Values estimated by a neural network for known or invented materials (not simulated directly):

ML-HSE run on ordered In0.5Al0.5P in I-42d, substitutional magnesium on the indium site (Mg_In) (remark: further charges may be stable) finished: transition level above valence band (0/-1) = 0.05 eV
ML-r2SCAN with HSE06 band edges run on Fe4B6O15 in R3, boron on the iron site (B_Fe) (remark: further charges may be stable) finished: transition level above valence band (0/-1) = 3.52 eV
ML-HSE run on Ag2MgSiSe3S in Cm, substitutional scandium on the sulfur site (Sc_S) (remark: further charges may be stable) finished: transition level above valence band (0/-1) = 1.48 eV
ML-HSE run on baghdadite (Ca3ZrSi2O9), substitutional lithium on the calcium site (Li_Ca) (remark: further charges may be stable) finished: transition level above valence band (0/-1) = 0.77 eV